Machine-learning estimates, not calculations

crystal	system	theory	fixed-charge binding energy for Br_C(+1) + Ta_Si(+1) + e⁻ → Br_C–Ta_Si(+1) [eV]
3C-SiC	Ta atom occupying a Si site beside Br in place of one C atom	surrogate HSE06	0.48